Estimated by a model fitted to DFT

We ran ML-predicted r²SCAN+rVV10 on Pnnm Pd2B(010) on I-4 Ni3P(100) and found that its interface separation energy is 3.08 J/m^2.
When I4/mmm TiAl3(001) on P213 PdGa(100) is calculated with ML-predicted r²SCAN+rVV10, the interface separation energy is 2.85 J/m^2.